Surrogate-model predictions

ML-estimated DFT-HSE06 predicts that the vacancy-Zn pair (V_{W}–Zn_{W}) in 2H-tungsten(IV) selenide (remark: shallow levels aren't counted) has a (−/2−) charge transition level below the CBM of 0.68 eV.